Surrogate-model predictions

estimated r2SCAN run on SiC [F-43m], chlorine hopping via vacancies, 3C, on C's site, paired with a vacancy of C, charge +1 finished: migration barrier = 4.22 eV